# Neural-network predictions (not calculations)

With ML-r²SCAN+rVV10, we obtain for a (111) slab of disodium selenide [Fm-3m, #225] a surface energy of 0.3 J/m².
With ML-DFT-r2SCAN, we obtain for WIr3 on In2AsP(001) an interface energy of 1.2 J/m².
With ML-DFT-PBEsol, we obtain for a neutral vacancy on the C sublattice in Si<sub>3</sub>Co<sub>3</sub>C [Fd-3m, #227] (C-rich) a formation energy of -0.3 eV.
Calculations on Ca<sub>6</sub>PtBi<sub>2</sub> [P-62m, #189] with ML-r²SCAN+rVV10 yield an estimated band gap of 0.0 eV.